# ML estimates for real and hypothetical materials (not simulated directly)

ML-r²SCAN gives the crystalline Mo3ZrN4–a-HfO2 interface, with 2 interfacial O atoms per nm² (remark: a learned potential made the glass) a W_sep (unrelaxed) of 3.7 J m⁻².
ML-r2SCAN+rVV10 gives a film of Fd-3m Ge(110) on Cmcm Ta3N5(001) (remark: this method failed a lab check) a W_sep of 1.4 J m⁻².